# Values estimated by a neural network for real and hypothetical materials (not calculations)

Compound; Space group; Theory; Remark; Result
orthorhombic Hf3RhIr2Ga2Zn; #38; ML-DFT (r2SCAN); -; Debye temperature θD 285 K
orthorhombic Rb2VO2F3; #62; ML-DFT (r2SCAN); -; energy spacing of the two uppermost valence bands 0.001 eV
monoclinic RbSm5Te8; #12; ML-hybrid DFT (HSE06); 4f levels left out; predicted Eg (with SOC) 1.24 eV
germanium tantalum scandium yttrium oxide glass (Ge0.3Ta0.29Sc0.22Y0.19O1.94); -; ML-r2SCAN+rVV10; a learned potential made the glass; average bond length d_avg 2.042 Å